Estimated by a model fitted to DFT

compound & space group & case & theory & remark & result \\
\hline
monoclinic ZrO2 & - & extra, interstitial carbon atom next to interstitial hydrogen & ML-estimated HSE06 & - & binding energy with the Fermi level at mid-gap -0.15 eV \\
cubic InP & F-43m & F_P-La_In pair & surrogate HSE06 & shallow levels aren't counted & ε(+2/+1) − E_V 0.84 eV \\
α-quartz SiO2 & - & interstitial P atom [+3] & estimated HSE06 & - & long-range migration barrier 0.99 eV \\
alpha-Al2O3 & R-3c & first-neighbour pair formed by B on the Al sublattice and Be on the Al sublattice & ML-predicted HSE06 & - & binding energy for all-neutral constituents 0.67 eV \\
wurtzite AlN & P63mc & Hf-on-Al substitution adjacent to the Sb_Al substitutional defect & surrogate HSE06 & shallow levels aren't counted & energy of the +1/0 transition above the valence band top 4.39 eV \\
diamond & - & phosphorus replacing a carbon atom paired with ruthenium in place of one carbon atom & ML-predicted HSE06 & - & energy gain upon P_C(+1) + Ru_C(+1) → P_C–Ru_C(+2) -1.53 eV \\
cuprite (Cu2O) & - & As_O-Ta_Cu complex & ML-HSE06 & - & binding energy (positive if they attract) (between neutral defects) 1.99 eV \\
ZnO & - & interstitial Fe atoms carrying total charge 0, wurtzite & estimated HSE06 & - & diffusion barrier 0.74 eV \\
ZB GaAs & - & complex of substitutional boron on the gallium sublattice and tungsten at a gallium site & estimated HSE06 & - & defect-pair binding energy for B_Ga(0) + W_Ga(+3) → B_Ga–W_Ga(+3) -0.09 eV \\
hexagonal La2O3 & - & interstitial Zr atoms [+2] & ML-r2SCAN & - & kinetic barrier to long-range diffusion 1.59 eV \\
wurtzite GaN & - & complex of substitutional carbon on the nitrogen sublattice and substitutional phosphorus on the gallium sublattice & ML-estimated HSE06 & - & binding energy (Fermi level at mid-gap) 1.74 eV \\
c-Si & - & complex of a titanium atom occupying a silicon site and an extra, interstitial lithium atom & ML-HSE06 & - & complex binding energy, Ti_Si(0) + Li_i(+1) → Ti_Si–Li_i(+1) 0.17 eV \\
monoclinic Ga2O3 & - & complex of C on the O site and a Na interstitial & ML-HSE06 & - & binding energy (positive if they attract) (Fermi level at the host's own trapped hole's level) -1.8 eV \\
3C-SiC & - & nearest-neighbor pair of a N_i interstitial and Al replacing a Si atom & ML-estimated HSE06 & shallow levels aren't counted & transition level for 0/-1 relative to the VBM 1.77 eV \\
2H-WSe2 & P63/mmc & Ga_W substitution next to S substituting for Se & surrogate HSE06 & - & energy released by the reaction Ga_W(+1) + S_Se(0) → Ga_W–S_Se(+1) 0.2 eV \\
NiSi2 & Fm-3m & B_Ni + V_Ni complex, fluorite-type & ML-estimated r2SCAN & - & hopping barrier for long-range diffusion 2.89 eV \\